Machine-learning estimates, not calculations

wurtzite GaN in P63mc, S on N's site next to a vacancy of Ga; ML-HSE06 (remark: shallow levels aren't counted); (+/0) donor level below the conduction band 2.19 eV